1. amorphous Al56Nb26Sc18 oxide: ML-r2SCAN+rVV10 (remark: a learned potential made the glass) formation energy per atom -3.21 eV atom⁻¹
2. amorphous (Ta2O5)0.589(La2O3)0.28(SiO2)0.131: ML-r2SCAN+rVV10 (remark: a learned potential made the glass) formation energy per atom -3.28 eV atom⁻¹
3. amorphous (SrO)0.497(SiO2)0.398(La2O3)0.105: ML-r2SCAN+rVV10 (remark: a learned potential made the glass) formation energy per atom -3.34 eV atom⁻¹
4. amorphous ZnO–SnO2–In2O3 (91.8 mol% ZnO, 6.1 mol% SnO2, 2 mol% In2O3): ML-r2SCAN+rVV10 (remark: a learned potential made the glass) formation energy per atom -1.56 eV atom⁻¹